Estimates from a network trained on simulations (not simulated directly).

Zn6B3Au3Se4S8 [R-3m]
functional: ML-r²SCAN
F<sub>vib</sub>(50 K): 42.9 meV/atom

Cr3Mo [P4/mmm]
functional: ML-r²SCAN
F<sub>vib</sub>(50 K): 42.1 meV/atom

SiCa<sub>3</sub>RuO<sub>6</sub> [R-3c]
functional: ML-r²SCAN
F<sub>vib</sub>(50 K): 68.2 meV/atom

Co3Al2O6 [C2/m]
functional: ML-r²SCAN+U
F<sub>vib</sub>(50 K): 72.5 meV/atom

Li2RbScF6 [R-3m]
functional: ML-r²SCAN
F<sub>vib</sub>(50 K): 50.8 meV/atom

Al26GaCu5Ir2 [P3m1]
functional: ML-r²SCAN
F<sub>vib</sub>(50 K): 42.1 meV/atom

Ca2Br2F [Fmmm]
functional: ML-r²SCAN
F<sub>vib</sub>(50 K): 28.0 meV/atom

AgGa3As2S2 [P-4m2]
functional: ML-r²SCAN
F<sub>vib</sub>(50 K): 33.6 meV/atom

V<sub>3</sub>As [P4/mmm]
functional: ML-r²SCAN
F<sub>vib</sub>(50 K): 41.5 meV/atom

WB<sub>31</sub>N<sub>32</sub> [C2]
functional: ML-r²SCAN+rVV10
F<sub>vib</sub>(50 K): 152.5 meV/atom

Ho<sub>2</sub>PbS<sub>4</sub> [Pnma]
functional: ML-r²SCAN
F<sub>vib</sub>(50 K): 28.9 meV/atom

Ni<sub>2</sub>Te<sub>2</sub>Mo<sub>2</sub>Se<sub>7</sub>O<sub>7</sub> [P-1]
functional: ML-r²SCAN+U
F<sub>vib</sub>(50 K): 47.7 meV/atom

In<sub>3</sub>CuBa [I4mm]
functional: ML-r²SCAN
F<sub>vib</sub>(50 K): 17.1 meV/atom

KBF<sub>4</sub> [P2<sub>1</sub>3]
functional: ML-r²SCAN
F<sub>vib</sub>(50 K): 73.0 meV/atom

CoIrF6 [P-1]
functional: ML-r²SCAN+U
F<sub>vib</sub>(50 K): 54.8 meV/atom

SbSe<sub>2</sub> [C2/m]
functional: ML-r²SCAN+rVV10
F<sub>vib</sub>(50 K): 20.6 meV/atom